yttrium nickel oxide Y2Ni2O5 [Pmc2_1] | ML-r²SCAN | ε_elec from r2SCAN 5.10
potassium lutetium magnesium sulfide KLuMg6S8 [Fm-3m], neutral S vacancy (V_S), in the sulfur-rich limit | ML-r²SCAN | E_form 4.77 eV
V2Ni9Pd13 [I4/mmm] | ML-GGA-PBEsol | electron-phonon resistivity at 300 K 16.8 micro-ohm cm
crystalline WAlC2/amorphous HfSiO4 | ML-r²SCAN (remark: a learned potential made the glass; this method failed a lab check) | Φ_m,eff 4.52 eV
glassy Nb73H27 (1.873 g/cm3) | ML-r2SCAN+rVV10 (remark: a learned potential made the glass) | Young's modulus of elasticity 115 GPa
intermetallic TaFeGa [Imma], (103) face | ML-r²SCAN | work function 4.33 eV
intermetallic Nb5Co4Sn4 [I4/m], neutral Co vacancy (V_Co), in the cobalt-rich limit | ML-r²SCAN | E_form 0.72 eV
Pmn2_1 AgCd2GaS4(100) contacted by Fm-3m Ca(111) | ML-r2SCAN+rVV10 with HSE06 band edges (remark: this method failed a lab check) | n-type Schottky barrier -0.01 eV
V(110) deposited on diamond-type C(111) | ML-r2SCAN+rVV10 with HSE06 band edges | n-type Schottky barrier 3.98 eV
Ba2Li2GdCd5As4Pt4 [I4/mmm] | ML-r²SCAN | heat of formation -0.81 eV/atom
AlAs–AlSb heterointerface (substrate: InP(001)) | ML-HSE06 + spin-orbit coupling (remark: this method failed a lab check) | E_v(AlAs) - E_v(AlSb) -0.87 eV
amorphous As69La31 oxynitride with 17% N | ML-r²SCAN (remark: a learned potential made the glass) | predicted E_g (with band tails) 2.92 eV